Estimated by a model fitted to DFT

monoclinic MoO2(10-1) covered by hexagonal BaAg5(10-10) by estimated r2SCAN+rVV10 → work of separation 1.5 J/m²
R-3m LiPb(10-11) on Pm-3m RuAl(100) by estimated r2SCAN+rVV10 → work of separation 3.6 J/m²
Cmcm YGe3(010) on P4/nmm HfSiS(001) by estimated r2SCAN+rVV10 → work of separation 1.5 J/m²
V(110) coating on Zr-terminated orthorhombic perovskite-type SrZrO3(101) by estimated r2SCAN+rVV10 (remark: this method failed a lab check: a work of adhesion's change between two substrates) → work of separation 2.2 J/m²
I41/amd Zr9S2(001) on Pm-3m LiTl(100) by estimated r2SCAN+rVV10 → work of separation 2.4 J/m²
Mg(0001) coating on scheelite-type CaMoO4(001) by estimated r2SCAN+rVV10 (remark: this method failed a lab check: a work of adhesion's change between two substrates) → work of separation 0.8 J/m²
hexagonal Co(10-10) covered by tetragonal Fe2B(101) by estimated r2SCAN+rVV10 → work of separation 4.7 J/m²
cubic PrB6(111) covered by tetragonal TiAl(101) by estimated r2SCAN+rVV10 → work of separation 3.4 J/m²
Ga(010) coating on molybdenum disilicide-type MoSi2(110) by estimated r2SCAN+rVV10 (remark: this method has passed no lab check, and failed one on pairs that react) → work of separation 2.3 J/m²
Cmce Ga(001) on P63/mmc Co(0001) by estimated r2SCAN+rVV10 → work of separation 3 J/m²
tetragonal GeO2(101) covered by cubic ScPd3(110) by estimated r2SCAN+rVV10 (remark: this method failed a lab check: work of separation) → work of separation 2.8 J/m²
α-Li3N(10-10) covered by monoclinic NbSe3(10-1) by estimated r2SCAN+rVV10 (remark: this method failed a lab check: work of separation) → work of separation 0.5 J/m²
hexagonal Ta5N6(0001) covered by hexagonal SrAg5(0001) by estimated r2SCAN+rVV10 → work of separation 2 J/m²
Pm-3n W(110) on F-43m TiCoSb(110) by estimated r2SCAN+rVV10 (remark: this method failed a lab check: work of separation) → work of separation 3.8 J/m²
C2/c Cu6Sn5(100) on Pm-3m LiTl(100) by estimated r2SCAN+rVV10 → work of separation 1.5 J/m²
fcc Al(100) covered by hexagonal AlB2(10-12) by estimated r2SCAN+rVV10 → work of separation 2 J/m²
Pm-3m Ti3InN(111) on P-6m2 GaSe(0001) by estimated r2SCAN+rVV10 (remark: this method failed a lab check: work of separation) → work of separation 1.1 J/m²
cubic Rb2PtCl6(111) covered by orthorhombic Ag3Sn(100) by estimated r2SCAN+rVV10 (remark: this method failed a lab check: work of separation) → work of separation 0.5 J/m²
cubic LaS(100) covered by cubic ZrRu(110) by estimated r2SCAN+rVV10 → work of separation 1.8 J/m²
Fm-3m MgO(100) on R-3c LaAlO3(11-20) by estimated r2SCAN+rVV10 → work of separation 1 J/m²
Cu3Au(111) coating on molybdenum disilicide-type WSi2(110) by estimated r2SCAN+rVV10 (remark: this method has passed no lab check, and failed one on pairs that react) → work of separation 3.2 J/m²
Pb(001) coating on B-terminated aluminium diboride-type TaB2(0001) by estimated r2SCAN+rVV10 (remark: this method has passed no lab check, and failed one on pairs that react) → work of separation 1.3 J/m²
hexagonal Li3P(0001) covered by trigonal Li2CeP2(0001) by estimated r2SCAN+rVV10 → work of separation 1.1 J/m²
P4/nmm BaHCl(101) on P4mm BaTiO3(210) by estimated r2SCAN+rVV10 → work of separation 1 J/m²
hexagonal Ti(0001) covered by hexagonal ZrNi3(10-10) by estimated r2SCAN+rVV10 → work of separation 5.1 J/m²
CuZn(110) coating on X1 oxyorthosilicate-type La2SiO5(100) by estimated r2SCAN+rVV10 (remark: this method failed a lab check: a work of adhesion's change between two substrates) → work of separation 0.8 J/m²
orthorhombic LaInO3(100) covered by tetragonal TiAl(110) by estimated r2SCAN+rVV10 (remark: this method failed a lab check: work of separation) → work of separation 2.3 J/m²
Fm-3m PbF2(110) on Fm-3m RbH(110) by estimated r2SCAN+rVV10 → work of separation 0.9 J/m²
hexagonal AuSn(10-10) covered by bcc W(110) by estimated r2SCAN+rVV10 → work of separation 2.8 J/m²
R-3 Pd20Te7(11-20) on Pm-3m ThTe(111) by estimated r2SCAN+rVV10 → work of separation 3.4 J/m²
tetragonal Nb4O5(201) covered by α-Ti2Se(010) by estimated r2SCAN+rVV10 → work of separation 2.5 J/m²
P41212 Ti5Si4(001) on Pm-3m LaSn3(100) by estimated r2SCAN+rVV10 → work of separation 2.6 J/m²